H$_{15}$CN$_{2}$O$_{14}$ (space group Cc) by ML-r²SCAN+rVV10 -> gap to the next-higher conduction band 0.03 eV
NaLi2Si3F15 (space group P1) by ML-r²SCAN -> gap to the next-higher conduction band 2.22 eV
Ba$_{2}$(BO$_{3}$)I (space group R$\bar{3}$c) by ML-r²SCAN -> gap to the next-higher conduction band 0.31 eV
SrLu$_{2}$O$_{4}$ (space group Pnma) by ML-r²SCAN -> gap to the next-higher conduction band 0.34 eV
Na6BiNb5F36 (space group P1) by ML-r²SCAN -> gap to the next-higher conduction band 0.17 eV
Sr$_{20}$As$_{7}$PO$_{8}$ (space group P$\bar{1}$) by ML-r²SCAN+rVV10 -> gap to the next-higher conduction band 0.28 eV
AlNbCl8 (space group Cmcm) by ML-r²SCAN+rVV10 -> gap to the next-higher conduction band 0.01 eV
RbKGeSeS$_{2}$ (space group C2/m) by ML-r²SCAN -> gap to the next-higher conduction band 0.82 eV
Tl$_{2}$(SeH)Br (space group P2$_{1}$/m) by ML-r²SCAN+rVV10 -> gap to the next-higher conduction band 0.37 eV
Tl2Sc2TeS6 (space group C2/m) by ML-r²SCAN+rVV10 -> gap to the next-higher conduction band 0.32 eV
KLiBeGeS3 (space group P3) by ML-r²SCAN+rVV10 -> gap to the next-higher conduction band 0.71 eV
Na$_{2}$VF$_{7}$ (space group C2/c) by ML-r²SCAN -> gap to the next-higher conduction band 0.00 eV
Ca3Si2O7 (space group R-3c) by ML-r²SCAN -> gap to the next-higher conduction band 0.82 eV
PaOCl3 (space group C2/m) by ML-r²SCAN+rVV10 -> gap to the next-higher conduction band 0.02 eV
Y$_{2}$Bi$_{2}$Te$_{7}$ (space group P2$_{1}$) by ML-r²SCAN -> gap to the next-higher conduction band 0.03 eV
KInSnP$_{2}$ (space group R3m) by ML-r²SCAN -> gap to the next-higher conduction band 0.75 eV
La$_{2}$CoSiC$_{3}$N$_{8}$ (space group I$\bar{4}$2d) by ML-r²SCAN -> gap to the next-higher conduction band 0.11 eV
ZrSi$_{2}$Cl$_{2}$ (space group C2/m) by ML-r²SCAN+rVV10 -> gap to the next-higher conduction band 0.32 eV
RbNaGa$_{2}$Br$_{8}$ (space group P$\bar{1}$) by ML-r²SCAN+rVV10 -> gap to the next-higher conduction band 0.63 eV
Ba$_{8}$AuAs$_{5}$ (space group I$\bar{4}$) by ML-r²SCAN+rVV10 -> gap to the next-higher conduction band 0.07 eV
Li$_{2}$ReF$_{6}$ (space group P4$_{2}$/mnm) by ML-r²SCAN -> gap to the next-higher conduction band 0.00 eV
TiZr$_{3}$S$_{8}$ (space group R$\bar{3}$m) by ML-r²SCAN+rVV10 -> gap to the next-higher conduction band 0.01 eV
RhPoBr (space group P3m1) by ML-r²SCAN+rVV10 -> gap to the next-higher conduction band 0.78 eV
K2Ba3Ag2As2S10 (space group C2/m) by ML-r²SCAN+rVV10 -> gap to the next-higher conduction band 0.24 eV